Approximate values from a learned model for possibly hypothetical materials (not first-principles results):

compound & theory & remark & unrelaxed work of separation [J/m²] \\
\hline
interface between Sc3Zn and alumina, with 2 interfacial O atoms per nm² & ML-r2SCAN & a learned potential made the glass & 3.83 \\
interface between crystalline HfIrN2 and hafnium oxide & ML-r2SCAN & a learned potential made the glass & 1.88 \\
Ir3Ti on amorphous SiO2 & ML-r2SCAN & a learned potential made the glass & 1.11 \\
interface between MoRu and hafnium oxide, with 4.5 interfacial O atoms per nm² & ML-r2SCAN & a learned potential made the glass & 2.88 \\
interface between crystalline CuIr and hafnium silicate, with 7 interfacial O atoms per nm² & ML-r2SCAN & a learned potential made the glass & 1.10 \\
interface between Mg3Pt and alumina, with 7 interfacial O atoms per nm² & ML-r2SCAN & a learned potential made the glass & 3.01 \\
interface between crystalline HfTiN2 and alumina, with 4.5 interfacial O atoms per nm² & ML-r2SCAN & a learned potential made the glass & 4.41 \\
interface between Co3Os and zirconia & ML-r2SCAN & a learned potential made the glass & 2.16 \\